Surrogate-model predictions

ML-predicted r2SCAN+rVV10 run on film of body-centered cubic Mo (110) on cubic LaPb3 (110) finished: work of separation = 2.36 J/m²